Approximate values from a learned model

We ran ML-r²SCAN on C2O2F6 in P-1 and found that its shear modulus μ is 3.82 GPa.

When F6MgSn in R-3, No. 148 is calculated with ML-r²SCAN, the shear modulus μ is 31.7 GPa.